Surrogate-model predictions

Task: estimate the surrogate r2SCAN+rVV10 result for hexagonal C(0001) on NaTl-type LiGa(111).
Answer: ideal work of separation 0.51 J m⁻²

Q: What does surrogate r2SCAN+rVV10 give for orthorhombic TiP2S6(100) on orthorhombic Ge2ON2(110)?
A: The ideal work of separation is 0.43 J m⁻².

Q: What does surrogate r2SCAN+rVV10 give for cubic Ca(110) on cubic AuZn(100)?
A: The ideal work of separation is 2.52 J m⁻².

Task: estimate the surrogate r2SCAN+rVV10 result for I41/amd Sn(110) on P63/mmc WS2(0001) (remark: this method failed a lab check: work of separation).
Answer: ideal work of separation 0.37 J m⁻²